Rough figures, taken from calculations and perturbed at random.

We consider F_O-Si_Y in cubic Y₂O₃ (Ia3̄), for which the approximate HSE06 hybrid DFT Ec − ε(-1/-2) is about -0.01 eV.
Within the approximate HSE06 hybrid DFT approximation, the Ec − ε(+1/0) for Al_Ga-Oᵢ in beta-Ga₂O₃ (C2/m) takes the value 2.41 eV.
We consider Al_Ga-N_O in β-Ga₂O₃, for which the approximate HSE06 hybrid DFT Ec − ε(0/-1) is about 1.6 eV.
The approximate HSE06 hybrid DFT number for the Ec − ε(0/-1) of Al_Ti in anatase (TiO₂) is about 2.72 eV.
For the Ec − ε(0/-2) for B_Mg-Hᵢ in MgO (remark: at or just beyond a band edge in HSE06), the approximate HSE06 hybrid DFT value is about -0.47 eV.
According to approximate HSE06 hybrid DFT, the Ec − ε(+1/0) for Li_Ga-Hᵢ in β-Ga₂O₃ (C2/m) equals about 3.14 eV.
When Al_Zn-V_Ga in InGaZnO₄ (P2/m, ordered alloy structure) (remark: the host may rearrange around Al_Zn–v_Ga(+1); Al_Zn–v_Ga(-2) can rearrange into a lower defect; Al_Zn–v_Ga can rearrange into a lower defect) is treated with approximate HSE06 hybrid DFT, the Ec − ε(+1/-2) is about 1.7 eV.
Our approximate HSE06 hybrid DFT estimate of the Ec − ε(+2/+1) for C_B-Hᵢ in zinc-blende BN is about 4.69 eV.
Using approximate HSE06 hybrid DFT, we find that the Ec − ε(0/-1) for La_Al-Zn_Al in corundum (Al₂O₃) is 6.3 eV.
Approximate HSE06 hybrid DFT Ec − ε(0/-2) for Si_Al-Nᵢ in AlN (remark: the host may rearrange around Si_Al–N_i(-2)): about 1.1 eV.
System: P_Ge-S_Ge in Ge (remark: at or just beyond a band edge in HSE06); functional: approximate HSE06 hybrid DFT; Ec − ε(+1/-1): -0.24 eV.
With approximate HSE06 hybrid DFT, the Ec − ε(0/-1) for Li_Zn-V_Zn in ZnO is 1.4 eV.
For reference, the approximate HSE06 hybrid DFT Ec − ε(0/-1) for La on Al's site next to Zr on Al's site in alpha-Al2O3 (R-3c) is 1.29 eV.
